{"formula": "tetragonal GdAlSi", "sg": "I41md, No. 109", "case": "Gd_i migration, path: the easiest", "xc": "ML-r2SCAN on a learned potential's paths", "Em [eV]": 0.9}
{"formula": "cubic MgZn3Te4", "sg": "P-43m, No. 215", "case": "Te_i migration, path: the easiest", "xc": "ML-r2SCAN+rVV10 on a learned potential's paths", "Em [eV]": 0.2}
{"formula": "PbTiO3", "sg": "Amm2", "case": "O migration by the vacancy mechanism, charge: -2, path: the easiest", "xc": "ML-r2SCAN on a learned potential's paths", "Em [eV]": 0.5}
{"formula": "LaHfSbO5", "sg": "C2/m", "case": "Hf migration by the interstitial mechanism, charge: 2, path: the easiest", "xc": "ML-HSE06 on a learned potential's paths", "Em [eV]": 1.7}
{"formula": "tetragonal LuCu2MoNO8", "sg": "I-42d, No. 122", "case": "vacancy-mediated Lu self-diffusion, ion charge: 3, path: the easiest", "xc": "ML-r2SCAN on a learned potential's paths", "Em [eV]": 2.5}
{"formula": "monoclinic SrCa7Zn4O12", "sg": "Pm, No. 6", "case": "vacancy-mediated Zn self-diffusion, ion charge: 2, path: the easiest", "xc": "ML-r2SCAN on a learned potential's paths", "Em [eV]": 1.4}
{"formula": "ZrGe", "sg": "Cmcm", "case": "Ge migration by the vacancy mechanism, path: the easiest", "xc": "ML-r2SCAN on a learned potential's paths", "Em [eV]": 0.6}
{"formula": "cubic Ni3Co", "sg": "Fm-3m, No. 225", "case": "Ni_i migration, path: the easiest", "xc": "ML-r2SCAN on a learned potential's paths", "Em [eV]": 0.2}
{"formula": "monoclinic Cu2CdSiO2S2", "sg": "C2, No. 5", "case": "Cu_i migration, ion charge: 1, path: the easiest", "xc": "ML-r2SCAN on a learned potential's paths", "Em [eV]": 0.1}
{"formula": "trigonal Sr10Ag10Te5Se2S3F10", "sg": "P-3, No. 147", "case": "vacancy-mediated Ag self-diffusion, ion charge: 1, path: the easiest", "xc": "ML-r2SCAN on a learned potential's paths", "Em [eV]": 0.2}
{"formula": "tetragonal La5GeS4", "sg": "I4/m, No. 87", "case": "S_i migration, path: the easiest", "xc": "ML-r2SCAN on a learned potential's paths", "Em [eV]": 0.8}
{"formula": "Ca3SiO", "sg": "Pm-3m", "case": "Ca migration by the interstitial mechanism, charge: 2, path: the easiest", "xc": "ML-r2SCAN on a learned potential's paths", "Em [eV]": 0.3}
{"formula": "rhombohedral Li2SnTeO6", "sg": "R3, No. 146", "case": "vacancy-mediated Sn self-diffusion, ion charge: 2, path: the easiest", "xc": "ML-r2SCAN on a learned potential's paths", "Em [eV]": 2.4}
{"formula": "Zn2SnGeP4", "sg": "I-4", "case": "Ge migration by the vacancy mechanism, charge: 3, path: the easiest", "xc": "ML-HSE06 on a learned potential's paths", "Em [eV]": 1.9}
{"formula": "orthorhombic K2Pd3US6", "sg": "Fmmm, No. 69", "case": "vacancy-mediated K self-diffusion, ion charge: 1, path: the easiest", "xc": "ML-HSE06 on a learned potential's paths", "Em [eV]": 0.6}
{"formula": "orthorhombic BaTi4O9", "sg": "Pmmn, No. 59", "case": "Ba_i migration, ion charge: 2, path: the easiest", "xc": "ML-HSE06 on a learned potential's paths", "Em [eV]": 3.3}
{"formula": "hexagonal Ti2InAs", "sg": "P63/mmc, No. 194", "case": "vacancy-mediated As self-diffusion, path: the easiest", "xc": "ML-r2SCAN on a learned potential's paths", "Em [eV]": 2.2}
{"formula": "hexagonal CaTa4O11", "sg": "P6322, No. 182", "case": "Ca_i migration, ion charge: 2, path: the easiest", "xc": "ML-r2SCAN on a learned potential's paths", "Em [eV]": 1.7}
{"formula": "orthorhombic Bi2TeS2", "sg": "Immm, No. 71", "case": "Bi_i migration, ion charge: 3, path: the easiest", "xc": "ML-HSE06 on a learned potential's paths", "Em [eV]": 0.6}
{"formula": "rhombohedral Hf2Ni3Nb", "sg": "R-3m, No. 166", "case": "vacancy-mediated Ni self-diffusion, path: the easiest", "xc": "ML-r2SCAN on a learned potential's paths", "Em [eV]": 1.3}
{"formula": "B1 MgO", "case": "vacancy-mediated Mg self-diffusion, ion charge: 3, path: the easiest", "xc": "ML-r2SCAN on a learned potential's paths", "Em [eV]": 2.1}
{"formula": "FrZnBP2O8", "sg": "P-1", "case": "B migration by the vacancy mechanism, charge: 1, path: the easiest", "xc": "ML-HSE06 on a learned potential's paths", "Em [eV]": 1.8}
{"formula": "MgIn4NiO", "sg": "Fd-3m", "case": "O migration by the interstitial mechanism, path: the easiest", "xc": "ML-r2SCAN on a learned potential's paths", "Em [eV]": 1.1}
{"formula": "CsThSe2H", "sg": "P21/m", "case": "Cs migration by the interstitial mechanism, charge: 1, path: the easiest", "xc": "ML-HSE06 on a learned potential's paths", "Em [eV]": 0.2}
{"formula": "monoclinic Y6Ge4O17", "sg": "P2/c, No. 13", "case": "vacancy-mediated Y self-diffusion, ion charge: 3, path: the easiest", "xc": "ML-HSE06 on a learned potential's paths", "Em [eV]": 1.9}
{"formula": "orthorhombic Sr3Fe2Co2Te11", "sg": "Pnma, No. 62", "case": "vacancy-mediated Te self-diffusion, ion charge: -2, path: the easiest", "xc": "ML-r2SCAN+rVV10 on a learned potential's paths", "Em [eV]": 0.7}
{"formula": "cubic ZnB2O4", "sg": "Fd-3m, No. 227", "case": "Zn_i migration, ion charge: 2, path: the easiest", "xc": "ML-HSE06 on a learned potential's paths", "Em [eV]": 0.6}
{"formula": "monoclinic SnHf2O6", "sg": "C2/c, No. 15", "case": "vacancy-mediated O self-diffusion, ion charge: -2, path: the easiest", "xc": "ML-r2SCAN on a learned potential's paths", "Em [eV]": 0.8}
{"formula": "tetragonal Cd2MnO4", "sg": "I41/acd, No. 142", "case": "vacancy-mediated Cd self-diffusion, ion charge: 2, path: the easiest", "xc": "ML-HSE06 on a learned potential's paths", "Em [eV]": 0.8}
{"formula": "orthorhombic Ag2CoScF7", "sg": "Imm2, No. 44", "case": "vacancy-mediated Ag self-diffusion, ion charge: 1, path: the easiest", "xc": "ML-r2SCAN+U on a learned potential's paths", "Em [eV]": 0.1}
{"formula": "LiBiSe2", "sg": "P3m1", "case": "Bi migration by the interstitial mechanism, charge: 2, path: the easiest", "xc": "ML-HSE06 on a learned potential's paths", "Em [eV]": 0.6}
{"formula": "Ta7BiP", "sg": "Pmmn", "case": "Bi migration by the vacancy mechanism, path: the easiest", "xc": "ML-r2SCAN on a learned potential's paths", "Em [eV]": 1.7}